Estimates from a network trained on simulations for known or invented materials

ML-r²SCAN run on Ca4La2Cu4NiRh2 [P21/c] finished: imaginary dielectric function ε_2 (interband only) at 5 eV = 4.53
ML-r²SCAN run on Sc4Zn2InSn [R-3m, no. 166] finished: best-axis ρλ = 22.2 ×10⁻¹⁶ Ω m²